Values estimated by a neural network for real and hypothetical materials (not first-principles results)

ML-r²SCAN run on Hf4CuSi4 on AlSb(001) finished: interface energy per unit area = 1.01 J/m2
ML-r²SCAN run on ZrCr₂/Cd₂SeTe(110) Schottky contact finished: interface energy per unit area = 0.26 J/m2
ML-r²SCAN run on Ti3AlC2 on Si(111), with segregated F finished: interface energy per unit area = -1.96 J/m2
ML-r²SCAN run on FeCo₂Si/6H-SiC(0001̄) Schottky contact finished: interface energy per unit area = 3.03 J/m2
ML-r²SCAN run on Ti₅Sn₃/O-terminated diamond(110) Schottky contact finished: interface energy per unit area = -4.28 J/m2
ML-r²SCAN run on PdSn/6H-SiC(0001) Schottky contact finished: interface energy per unit area = 1.67 J/m2
ML-r²SCAN run on Sc₅Si₃/Si(110) Schottky contact, with Zr segregation finished: interface energy per unit area = 0.22 J/m2
ML-r²SCAN run on TaSi₂/CdZnTe₂(001) Schottky contact finished: interface energy per unit area = 1.62 J/m2
ML-r²SCAN run on ScAu/4H-SiC(0001̄) Schottky contact finished: interface energy per unit area = 1.46 J/m2
ML-r²SCAN run on Hf3Rh5 on AlGaSb2(001) finished: interface energy per unit area = 0.62 J/m2
ML-r²SCAN run on LaNi₃/diamond(111) Schottky contact finished: interface energy per unit area = 2.81 J/m2
ML-r²SCAN run on VRh/6H-SiC(0001) Schottky contact finished: interface energy per unit area = 0.57 J/m2
ML-r²SCAN run on Ti₂Cu₃/ZnTe(110) Schottky contact finished: interface energy per unit area = 0.36 J/m2
ML-r²SCAN run on CaAu5 on 6H-SiC(0001) finished: interface energy per unit area = 1.21 J/m2
ML-r²SCAN run on ZrSi₂/AlGaN₂(101̄0) Schottky contact finished: interface energy per unit area = 0.87 J/m2
ML-r²SCAN run on TaPd₂/Si(100) Schottky contact, with Ga segregation finished: interface energy per unit area = 0.17 J/m2
ML-r²SCAN run on WRh3 on InAs(001) finished: interface energy per unit area = 0.76 J/m2
ML-r²SCAN run on Ta/β-Ga₂O₃(001) Schottky contact finished: interface energy per unit area = -1.33 J/m2
ML-r²SCAN run on Pt3Te4 on GaN(000-1) finished: interface energy per unit area = 1.51 J/m2
ML-r²SCAN run on Ti₂Ga/InGaP₂(110) Schottky contact finished: interface energy per unit area = 0.04 J/m2
ML-r²SCAN run on Sc₃CoC₄/CdTe(110) Schottky contact finished: interface energy per unit area = -0.05 J/m2
ML-r²SCAN run on ErAs on ZnSe(110) finished: interface energy per unit area = -0.29 J/m2
ML-r²SCAN run on V₂C/InAlP₂(110) Schottky contact finished: interface energy per unit area = 1.34 J/m2
ML-r²SCAN run on TiH₂/Si(100) Schottky contact finished: interface energy per unit area = 1.15 J/m2
ML-r²SCAN run on GdSi/AlGaN₂(0001) Schottky contact finished: interface energy per unit area = 0.58 J/m2
ML-r²SCAN run on HfSi₂/Cd₂SeTe(001) Schottky contact finished: interface energy per unit area = -0.09 J/m2
ML-r²SCAN run on PdCu on AlGaN2(10-10) finished: interface energy per unit area = 1.83 J/m2
ML-r²SCAN run on Ag₃Sb/CdS(0001) Schottky contact finished: interface energy per unit area = 0.40 J/m2
ML-r²SCAN run on NbSn₂/ZnO(0001) Schottky contact finished: interface energy per unit area = -0.14 J/m2
ML-r²SCAN run on YAg/Si(100) Schottky contact, with Sb segregation finished: interface energy per unit area = -0.44 J/m2
ML-r²SCAN run on TiAl/AlGaSb₂(001) Schottky contact finished: interface energy per unit area = 0.80 J/m2
ML-r²SCAN run on PtAl₂/ZnTe(110) Schottky contact finished: interface energy per unit area = 0.94 J/m2